# Machine-learning estimates for materials that may not exist (not simulated directly)

Be2Ti2As3Sb (C2) was studied in ML-r2SCAN meta-GGA, where its largest squared electromechanical coupling factor for thickness-shear vibration equals 1 %.
Sr<sub>2</sub>PdAmO<sub>6</sub> (Fm-3m) was studied in ML-r2SCAN meta-GGA, where its estimated E<sub>g</sub> (with SOC) equals 0.1 eV.